# Predictions of a model fitted to DFT for known or invented materials (not simulated directly)

Calculations on the (121) facet of In₃Ir₂ (space group Immm) with ML-RPBE yield a RPBE-calculated adsorption energy E_ads for CO of -1.77 eV.
Calculations on the (110) facet of GeRhTi (space group F4̄3m) with an ML model of the study of adsorption in HSE06 (starting from r2SCAN+rVV10's structures) yield a HSE06 adsorption energy of H of -0.74 eV.
Calculations on the (0001) facet of Nb₄Se₈Ti (space group P6₃/mmc) with ML-r2SCAN yield a r2SCAN-calculated oxygen adsorption energy ΔE_O of -1.93 eV.
With ML-r2SCAN, we obtain for the (210) facet of ordered In₀.₅Ga₀.₂₅Al₀.₂₅P (space group Pc) a r2SCAN-calculated hydrogen adsorption energy ΔE_H of 0.27 eV.